Machine-learning estimates, not calculations

ML-predicted r2SCAN+rVV10 run on tetragonal CuMnAs(001) with a cubic PdCu3(111) overlayer finished: interface separation energy = 3.3 J m-2
ML-predicted r2SCAN+rVV10 run on tetragonal MgSiAs2(110) with a monazite-type LaVO4(010) overlayer finished: interface separation energy = 1.1 J m-2
ML-predicted r2SCAN+rVV10 run on cubic Laves phase ZrW2(100) with a MoSi2-type TaNi2(110) overlayer finished: interface separation energy = 4.6 J m-2
ML-predicted r2SCAN+rVV10 run on cubic RhSi(110) with a rhombohedral As(0001) overlayer finished: interface separation energy = 0.9 J m-2
ML-predicted r2SCAN+rVV10 run on monoclinic ScAl3N4(010) [wurtzite (11-20)] with a rocksaline MgMoN2(10-10) overlayer finished: interface separation energy = 1.4 J m-2
ML-predicted r2SCAN+rVV10 run on cubic ZrO2(111) with a tetragonal Ta5Si3(101) overlayer (remark: this method failed a lab check: work of separation) finished: interface separation energy = 1.8 J m-2
ML-predicted r2SCAN+rVV10 run on hexagonal TiB2(10-11) with a hexagonal Be(0001) overlayer finished: interface separation energy = 3.5 J m-2
ML-predicted r2SCAN+rVV10 run on tetragonal PtS(101) with a cubic ZrRu(110) overlayer (remark: this method failed a lab check: work of separation) finished: interface separation energy = 3.1 J m-2
ML-predicted r2SCAN+rVV10 run on trigonal CaI2(0001) with an orthorhombic Ti3B4(001) overlayer (remark: this method failed a lab check: work of separation) finished: interface separation energy = 0.3 J m-2
ML-predicted r2SCAN+rVV10 run on cubic FeNi3(111) with an α-Ga(100) overlayer finished: interface separation energy = 3.4 J m-2
ML-predicted r2SCAN+rVV10 run on ferroelectric orthorhombic ZrO2(100) with a cubic La(110) overlayer (remark: this method failed a lab check: work of separation) finished: interface separation energy = 1.5 J m-2
ML-predicted r2SCAN+rVV10 run on cubic Si(111) with a tetragonal AgAuF4(112) overlayer finished: interface separation energy = 3.9 J m-2